At the ML-r2SCAN+rVV10 level, CdGeAs$_{2}$ (100) deposited on Ag$_{2}$BaS$_{2}$ (0001) (remark: this method failed a lab check) shows an interfacial work of separation of 0.83 J m⁻².